{"compound": "Mg₃MnO₄", "space_group": "C2/m", "method": "ML-r²SCAN+U", "enthalpy of formation [eV/atom]": -2.76}
{"compound": "DyPdAg", "space_group": "P1̄", "method": "ML-r2SCAN", "enthalpy of formation [eV/atom]": -0.64}